Estimates, from a fitted model

For each compound: ML-estimated direct band-gap energy [electron-volts]; ML-estimated volume modulus [GPa]; ML-estimated formation enthalpy [eV/atom]
BaCu$_{3}$Ti$_{4}$O$_{12}$ 2.2, 177, -2.61
Ni$_{0.182}$Ir$_{0.728}$Se$_{2}$ 0.66, 111, -0.39
Ge$_{0.39}$Sn$_{0.61}$S 1.4, 38.5, -0.47
Cr2Ni2S5 0.9, 84, -0.72
AgCl0.75F0.25 4.2, 46.7, -0.72
KPrSnSe$_{4}$ 2.3, 22.0, -1.31
Cd$_{0.56}$Zn$_{0.44}$O 2.4, 140, -1.50
IrSbS$_{4}$ 1.8, 46.6, -0.38
Sn$_{0.54}$In$_{0.46}$S (space group #62) 1.6, 43.0, -0.58
Au$_{4}$SiC$_{4}$ 1.5, 72, 0.47
Pb$_{0.4}$Cu$_{0.6}$O 1.5, 61, -0.92
Zn$_{2}$Ga$_{2}$S$_{5}$ 2.2, 59, -0.93
In$_{2}$HgO$_{4}$ 2.2, 155, -1.51
Na2NiTe2 (space group Cmc21) 1.2, 26.7, -0.66
ordered BeGe$_{0.5}$Si$_{0.5}$P$_{2}$ 2.0, 98, -0.42
MnSi4N6 4.6, 211, -1.20
Rb3Er2Cl9 6.7, 18.8, -2.51
Si$_{2}$N$_{5}$O 5.7, 52, -0.78
MgH$_{6}$TiO$_{5}$ 4.8, 46.5, -1.73
ordered In$_{0.5}$Ga$_{0.5}$Sb$_{0.5}$As$_{1.5}$ 0.9, 49.5, -0.19
WSeF$_{4}$ 3.6, 15.1, -2.14
KAlH$_{5}$N$_{3}$O$_{6}$ 4.9, 25.0, -0.94
LuSeF 3.8, 70, -3.03
KSn$_{2}$P$_{3}$ 1.6, 34.7, -0.31